All results below come from a machine-learned surrogate that estimates what the named method would give; none is a calculation or measurement. Some random noise has been added.

For a system consisting of a layer of Ir (001) on a substrate of IrO2 (101) with B impurities at 3.4e14 cm⁻² sandwiched between them (remark: this method has passed no lab check, and failed one on pairs that react), the ML-estimated r²SCAN+rVV10 relaxed work of separation is 2.85 J m⁻².
Entry for In (101)/C-terminated W2C (110) with 2/3 ML of P between film and substrate (remark: not checked against measurements): ML-estimated r2SCAN relaxed work of separation = 1.2 J m⁻².
Within the ML-estimated HSE06 approximation, the binding energy (positive if they attract) (between neutral defects) for a Ge-for-Ga substitution complexed with a Sb-for-P substitution in zinc blende GaP (F-43m, #216) takes the value 0.16 eV.
The ML-estimated r2SCAN interfacial work of separation for the Sn (100)/VC (001) boundary decorated with 0.38 ML of Al (remark: not checked against measurements) is 1.1 J m⁻².
